Ta(110)/Al-terminated V2AlC(0001) (211 MAX type) interface; ML-r2SCAN+rVV10 (remark: this method failed a lab check); ideal work of separation (W_sep): 4.32 J m-2
amorphous Si80Al14Nb4Ni2 oxide; ML-r²SCAN (remark: a learned potential made the glass); static dielectric constant: 4.38
Fe3W–ZrO2 interface, with 7 interfacial O atoms per nm²; ML-r²SCAN (remark: a learned potential made the glass; this method failed a lab check); effective work function: 4.67 eV
Co2TiIn (space group P2/c); ML-revTPSS; estimated band-gap energy: 0.00 eV